Estimated by a model fitted to DFT

hexagonal Co(0001)/cubic ZnS(111)B
functional: ML-estimated r2SCAN+rVV10
remark: this method failed a lab check: work of separation
separation work: 2.1 J/m^2

Ta2Si(101)/SrHg(100)
functional: ML-estimated r2SCAN+rVV10
separation work: 2.1 J/m^2

Sc5Si3(0001)/ErMg(110)
functional: ML-estimated r2SCAN+rVV10
separation work: 2.2 J/m^2

Ca3PN(100)/KHgF3(100)
functional: ML-estimated r2SCAN+rVV10
separation work: 4 J/m^2

P4mm BaTiO3(210) on P-4m2 AlInAs2(100) [zincblende (110)]
functional: ML-estimated r2SCAN+rVV10
separation work: 1 J/m^2

InGaAs2(100) [zincblende (110)]/Ca2Nb2O7(110)
functional: ML-estimated r2SCAN+rVV10
separation work: 0.5 J/m^2

Nb2GaC(0001)/TbMg(111)
functional: ML-estimated r2SCAN+rVV10
separation work: 3.1 J/m^2

Ba2Nb5O9(001)/YMg(110)
functional: ML-estimated r2SCAN+rVV10
separation work: 1.8 J/m^2